Estimates for ideal, clean interfaces

ML-estimated r²SCAN+rVV10 predicts that tetragonal PtS (001) on a cubic SnTe (100) substrate has a W_sep of 0.4 J m⁻².
ML-estimated r²SCAN+rVV10 gives β-Mn-type Mo3Al2C (100) on a NaTl-type LiGa (100) substrate a W_sep of 3 J m⁻².
ML-estimated r²SCAN+rVV10 predicts that the Cr (110)–Pt-terminated PtCoO2 (0001) interface (remark: this method has passed no lab check, and failed one on pairs that react) has a W_sep of 6.5 J m⁻².
ML-estimated r²SCAN+rVV10 predicts that R32 Ni3Se2(01-12) on R-3m PdCoO2(01-12) has a W_sep of 1.1 J m⁻².
ML-estimated r²SCAN+rVV10 gives Fm-3m NdSb(100) on Fm-3m Pb(111) a W_sep of 0.8 J m⁻².
ML-estimated r²SCAN+rVV10 gives Pm-3m BaNbO3(100) on P-3m1 Pr2O2S(0001) (remark: this method failed a lab check: work of separation) a W_sep of 1.4 J m⁻².
ML-estimated r²SCAN+rVV10 gives Pm-3m HfRu(110) on Pnma LaInO3(100) (remark: this method failed a lab check: work of separation) a W_sep of 3.3 J m⁻².
ML-estimated r²SCAN+rVV10 gives P63/mcm Y5Ge3(10-10) on F-43m LuNiSb(110) (remark: this method failed a lab check: work of separation) a W_sep of 2.2 J m⁻².
ML-estimated r²SCAN+rVV10 predicts that cubic DyH2 (111) on a hexagonal GaN (0001)B substrate (remark: this method failed a lab check: work of separation) has a W_sep of 2.5 J m⁻².
ML-estimated r²SCAN+rVV10 gives tetragonal LuVO4 (100) on a scheelite-type HfGeO4 (103) substrate a W_sep of 1.1 J m⁻².
ML-estimated r²SCAN+rVV10 predicts that P-3m1 ZrTe2(0001) on P63/mmc Ru(10-10) has a W_sep of 1.7 J m⁻².
ML-estimated r²SCAN+rVV10 predicts that PbFCl-type NdOCl (001) on an orthorhombic Sb2Se3 (100) substrate has a W_sep of 0.3 J m⁻².
ML-estimated r²SCAN+rVV10 gives trigonal MgO2H2 (0001) on a cubic LaN (100) substrate a W_sep of 1 J m⁻².
ML-estimated r²SCAN+rVV10 predicts that fluorite-type HgF2 (110) on a monoclinic Ag2SiS3 (001) substrate has a W_sep of 0.5 J m⁻².
ML-estimated r²SCAN+rVV10 predicts that P4/mmm NbIr(110) on I-42d CuInSe2(110) (remark: this method failed a lab check: work of separation) has a W_sep of 2.4 J m⁻².
ML-estimated r²SCAN+rVV10 predicts that hexagonal ScB2 (10-11) on a cubic TaC (100) substrate has a W_sep of 2.4 J m⁻².
ML-estimated r²SCAN+rVV10 predicts that hexagonal Co (10-11) on an orthorhombic Zr3AlN (010) substrate has a W_sep of 4.5 J m⁻².
ML-estimated r²SCAN+rVV10 gives hexagonal Pt2B (10-10) on a trigonal Sc2C (0001) substrate a W_sep of 4.3 J m⁻².
ML-estimated r²SCAN+rVV10 predicts that Pm-3m VIr3(111) on P63/mmc MoS2(0001) (remark: this method failed a lab check: work of separation) has a W_sep of 1.7 J m⁻².
ML-estimated r²SCAN+rVV10 predicts that cubic YIr2 (111) on an A15 Cr3Si (100) substrate has a W_sep of 4.3 J m⁻².
ML-estimated r²SCAN+rVV10 gives cubic ErSb (100) on a TiSi2 (010) (Cmcm) substrate a W_sep of 1.9 J m⁻².
ML-estimated r²SCAN+rVV10 gives bcc Cs (100) on a cubic LaPt2 (100) substrate a W_sep of 1 J m⁻².
ML-estimated r²SCAN+rVV10 predicts that cubic BaMoO3 (111) on a trigonal CaI2 (0001) substrate (remark: this method failed a lab check: work of separation) has a W_sep of 0.3 J m⁻².
ML-estimated r²SCAN+rVV10 predicts that monoclinic NbAs2 (001) on a B2 TbMg (111) substrate has a W_sep of 3.3 J m⁻².
ML-estimated r²SCAN+rVV10 gives α-Pa (101) on a cubic LaRu2 (110) substrate a W_sep of 5.1 J m⁻².
ML-estimated r²SCAN+rVV10 predicts that the Mo (110)–LiGaO2 (100) interface (remark: this method failed a lab check: a work of adhesion's change between two substrates) has a W_sep of 2.6 J m⁻².
ML-estimated r²SCAN+rVV10 gives orthorhombic Hf3AlN (010) on a cubic SnTe (110) substrate (remark: this method failed a lab check: work of separation) a W_sep of 2.7 J m⁻².
ML-estimated r²SCAN+rVV10 gives the Ga (010)–TiSi (110) interface (remark: this method has passed no lab check, and failed one on pairs that react) a W_sep of 2.1 J m⁻².
ML-estimated r²SCAN+rVV10 predicts that orthorhombic HfTe5 (010) on an α-Pt2Si (101) substrate has a W_sep of 0.9 J m⁻².
ML-estimated r²SCAN+rVV10 gives tetragonal TiAlN2 (001) [rock salt (100)] on an orthorhombic V3B4 (112) substrate a W_sep of 2.8 J m⁻².
ML-estimated r²SCAN+rVV10 gives hexagonal Co (0001) on a cubic Cu3Au (111) substrate a W_sep of 3.3 J m⁻².
ML-estimated r²SCAN+rVV10 gives monoclinic Te2O5 (001) on an α-Mg3Sb2 (10-11) substrate a W_sep of 1 J m⁻².